| crystal | symmetry | functional | result |
|---|---|---|---|
| Nb(PF6)F4 | P-1 | ML-r²SCAN+rVV10 | electron effective mass 24 electron masses |
| monolayer PtTe2 on NbS2 | - | ML-r²SCAN+rVV10 | unrelaxed work of separation 0.4 J/m² |